Estimates for ideal, clean interfaces

ML-r2SCAN+rVV10 run on film of LiO(101̄2) on MnO(100) finished: work of separation = 1.8 J/m²
ML-r2SCAN+rVV10 run on P21/m Ir4Si5(001) on Cmcm SnSe(010) (remark: this method failed a lab check: work of separation) finished: work of separation = 1 J/m²